## RbNa2PSe4 (P-421c)
ML-HSE06 results
predicted band gap with spin-orbit coupling: 2.31 eV

## Mn2ZrIr2 (P-3m1)
ML-r2SCAN results
predicted band gap with spin-orbit coupling: 0.00 eV

## Zr3NiBi (P21/m)
ML-r2SCAN results
predicted band gap with spin-orbit coupling: 0.00 eV

## Cs2Ba2Yb2SbAsP (P-4m2)
ML-r2SCAN+rVV10 results
predicted band gap with spin-orbit coupling: 0.00 eV